Machine-learning estimates, not calculations

Within ML-r2SCAN+rVV10, Nb3Ge(100) on top of RuO2(110) is found to have a work of separation W_sep of 4.3 J m-2.
TaO2(100) on top of ScAl3(111) was studied in ML-r2SCAN+rVV10, where its work of separation W_sep equals 1.7 J m-2.
Within ML-r2SCAN+rVV10, WSe2(0001) on top of WS2(0001) is found to have a work of separation W_sep of 0.4 J m-2.
Within ML-r2SCAN+rVV10, RuO2(100) on top of NdSe(100) is found to have a work of separation W_sep of 2.9 J m-2.
Within ML-r2SCAN+rVV10, PdTe(10-10) on top of Nb3Se4(10-10) is found to have a work of separation W_sep of 1 J m-2.
Within ML-r2SCAN+rVV10, Ti3O(0001) on top of Zr2Ni(110) is found to have a work of separation W_sep of 4.1 J m-2.
I4/mmm Mn2Au(001) on Pm-3m TiRu(110) was studied in ML-r2SCAN+rVV10, where its work of separation W_sep equals 4 J m-2.
Ag3Sn(001) on top of TaB(010) was studied in ML-r2SCAN+rVV10, where its work of separation W_sep equals 3.3 J m-2.
Cu(100) on top of Nb2O5(001) was studied in ML-r2SCAN+rVV10 (remark: this method failed a lab check: work of separation), where its work of separation W_sep equals 0.9 J m-2.
Within ML-r2SCAN+rVV10, Ni2Ge(101) on top of NbAs(001) is found to have a work of separation W_sep of 4 J m-2.
Within ML-r2SCAN+rVV10, TiGa3(112) on top of SrSb2O6(10-12) (remark: this method failed a lab check: work of separation) is found to have a work of separation W_sep of 1.9 J m-2.
BaAg5(0001) on top of BaPdS2(010) was studied in ML-r2SCAN+rVV10 (remark: this method failed a lab check: work of separation), where its work of separation W_sep equals 1.1 J m-2.
Within ML-r2SCAN+rVV10, TiSi(210) on top of TaC(100) is found to have a work of separation W_sep of 1.9 J m-2.
Within ML-r2SCAN+rVV10, NbGa3(001) on top of Ti5Al2C3(0001) is found to have a work of separation W_sep of 4.3 J m-2.
Within ML-r2SCAN+rVV10, Sc2C(0001) on top of SrGa4(101) is found to have a work of separation W_sep of 2.5 J m-2.
YB4(100) on top of Ti2Se(010) was studied in ML-r2SCAN+rVV10, where its work of separation W_sep equals 2.3 J m-2.
ScPt3(100) on top of Ir2Si(100) was studied in ML-r2SCAN+rVV10, where its work of separation W_sep equals 4.4 J m-2.
Within ML-r2SCAN+rVV10, Pnma CaTiO3(100) on Pnma LaGaO3(001) is found to have a work of separation W_sep of 2.8 J m-2.
V3S(110) on top of Ba3SnO(111) was studied in ML-r2SCAN+rVV10, where its work of separation W_sep equals 1.7 J m-2.
Ta2B(211) on top of HoS(100) was studied in ML-r2SCAN+rVV10, where its work of separation W_sep equals 2.2 J m-2.
Ta2C(01-11) on top of Ta5Si3(110) was studied in ML-r2SCAN+rVV10, where its work of separation W_sep equals 4.2 J m-2.
Ra(110) on top of cubic La(100) was studied in ML-r2SCAN+rVV10, where its work of separation W_sep equals 0.9 J m-2.
Au(110) on top of ScVO4(110) was studied in ML-r2SCAN+rVV10 (remark: this method failed a lab check: work of separation), where its work of separation W_sep equals 0.6 J m-2.
a Ni(111)/CaF2(110) stack was studied in ML-r2SCAN+rVV10 (remark: this method failed a lab check: a work of adhesion's change between two substrates), where its work of separation W_sep equals 0.6 J m-2.
Zr(10-11) on top of TiC(100) was studied in ML-r2SCAN+rVV10, where its work of separation W_sep equals 3.7 J m-2.
Pm-3m LaPb3(110) on I-42d CuAlTe2(110) was studied in ML-r2SCAN+rVV10 (remark: this method failed a lab check: work of separation), where its work of separation W_sep equals 0.9 J m-2.
ThNi2(10-11) on top of Ag(100) was studied in ML-r2SCAN+rVV10, where its work of separation W_sep equals 2.2 J m-2.
Within ML-r2SCAN+rVV10, SrTe(100) on top of trigonal SiO2(10-11) is found to have a work of separation W_sep of 1.3 J m-2.
Pm-3m YMg(110) on Fm-3m Pd(110) was studied in ML-r2SCAN+rVV10, where its work of separation W_sep equals 4.5 J m-2.
Within ML-r2SCAN+rVV10, P6/mmm HfB2(0001) on I4/mmm TiH2(112) is found to have a work of separation W_sep of 3.3 J m-2.
Nb3B2(111) on top of Al(110) was studied in ML-r2SCAN+rVV10, where its work of separation W_sep equals 3.6 J m-2.
Within ML-r2SCAN+rVV10, TaB2(0001) on top of AuZn(100) is found to have a work of separation W_sep of 3.7 J m-2.